Approximate values from a learned model for materials that may not exist (not calculations).

Ba3 In11 Ir1 Ni6 Zr1 (P4mm) by ML-r²SCAN => CIE L* 77.5